Approximate values from a learned model for materials that may not exist (not simulated directly)

Calculations on amorphous Sn67Ga17In16 oxide with ML-r2SCAN+rVV10 (remark: a learned potential made the glass) yield a mass density (ρ) of 6.48 g cm⁻³.

With ML-r2SCAN+rVV10, we obtain for ZrO2-GeO2-WO3 glass (molar ratio 44:35:21) (remark: a learned potential made the glass) a mass density (ρ) of 5.05 g cm⁻³.

With ML-r2SCAN+rVV10, we obtain for SiO2-GeO2-ZrO2 glass (36 mol% GeO2 and 17 mol% ZrO2, balance SiO2) (remark: a learned potential made the glass) a mass density (ρ) of 3.19 g cm⁻³.

With ML-r2SCAN+rVV10, we obtain for SiO2-Li2O-Al2O3-B2O3 glass (molar ratio 81:7.1:6.5:5.4) (remark: a learned potential made the glass) a mass density (ρ) of 2.25 g cm⁻³.

With ML-r2SCAN+rVV10, we obtain for amorphous In67Sn25Zr8 oxide (remark: a learned potential made the glass) a mass density (ρ) of 6.68 g cm⁻³.

With ML-DFT (r2SCAN), we obtain for non-crystalline Fe50Co33Si17 (remark: a learned potential made the glass) a mass density (ρ) of 7.50 g cm⁻³.

Calculations on Al2O3-P2O5-SiO2-K2O glass (molar ratio 51.3:15.9:23:9.7) with ML-r2SCAN+rVV10 (remark: a learned potential made the glass) yield a mass density (ρ) of 2.58 g cm⁻³.

Calculations on amorphous C91Si9 oxynitride with 29% N with ML-r2SCAN+rVV10 (remark: a learned potential made the glass) yield a mass density (ρ) of 3.18 g cm⁻³.